Neural-network predictions for real and hypothetical materials.

Formula  Space group  Method  Result
KNiVO4·H2O  Pmn21  ML-r2SCAN+U and HSE06  optical permittivity ε$_{opt}$ 3.25
potassium thallium bromide KTlBr$_4$  Pnna  ML-r2SCAN and r2SCAN+rVV10  optical permittivity ε$_{opt}$ 3.48
Ti$_4$VCr$_3$CoGe$_3$O$_{24}$  P2$_1$/c  ML-HSE06, on the structure from r2SCAN  optical permittivity ε$_{opt}$ 6.53
cesium sodium lead oxide Cs$_2$Na$_{14}$Pb$_3$O$_{14}$  Immm  ML-r2SCAN meta-GGA  optical permittivity ε$_{opt}$ 3.39
Ba$_2$Co(PO$_4$)$_2$  P2$_1$/c  ML-r2SCAN+U and HSE06  optical permittivity ε$_{opt}$ 2.77
Ba$_3$YAlC$_3$O$_{12}$  P$\bar{1}$  ML-r2SCAN meta-GGA  clamped-ion permittivity ε$_∞$ computed with the r2SCAN functional 3.08
MnCrSbF$_6$  C2/c  ML-HSE06 hybrid DFT  optical permittivity ε$_{opt}$ 2.65
LiHoMgMoN4  Pc  ML-r2SCAN meta-GGA  clamped-ion permittivity ε$_∞$ computed with the r2SCAN functional 5.59